Surrogate-model predictions for materials that may not exist (not first-principles results):

At the ML-r2SCAN+rVV10 with HSE06 band edges level, the single-layer SnS/Ti(0001) interface (remark: this method failed a lab check) shows an electron Schottky barrier of 1.06 eV.
According to ML-DD-RSH-CAM, Li on Zn's site in ZnSnSb2 (I-42d) (remark: further charges may be stable) has a (−/0) thermodynamic transition level above the valence band edge of 0.00 eV.
At the ML-r2SCAN+U+rVV10 level, (NH4)2Cr3O8 (P4bm) shows an enthalpy of formation of -1.34 eV per atom.
At the ML-hybrid DFT (HSE06) level, Mg3P2 (P4_2/nmc) shows an estimated band-gap energy of 2.20 eV.
At the ML-r2SCAN+rVV10 with HSE06 band edges level, substitutional N on the Te site (NTe) in BaCaTe4 (P4/nbm) (remark: further charges may be stable) shows a (−/0) thermodynamic transition level above the valence band edge of 0.02 eV.
At the ML-DFT (r2SCAN) level, amorphous SiAlTiON (24.4 at.% Si, 11.4 at.% Al, 2.3 at.% Ti, 44.5 at.% O and 17.3 at.% N) (remark: a learned potential made the glass) shows an energy of formation (E_form) of -2.38 eV per atom.
According to ML-r2SCAN+rVV10, In-Nb glass (35 at.% Nb, balance In) (remark: a learned potential made the glass) has a Young modulus of 70 GPa.
At the ML-r2SCAN+rVV10 level, Sn3Ge2Se4S6 (P-3m1) (at 300 K) shows an isotopically pure lattice thermal conductivity of 5.6 W/m-K.